Crystal & Symmetry & Theory & Optical reflectivity R at 550 nm [%] \\
\hline
La5Ag2Al & I4/mcm & ML-DFT-r2SCAN & 63.5 \\
orthorhombic Y$_{4}$Zn$_{12}$Co$_{3}$Pt intermetallic & Cmcm & ML-DFT-r2SCAN & 59.1 \\
monoclinic BaMgAl intermetallic & C2/m & ML-DFT-r2SCAN & 53.1 \\
rhombohedral gallium silicide Ga$_{2}$Si$_{5}$ & R$\bar{3}$m & ML-DFT-r2SCAN & 47.2 \\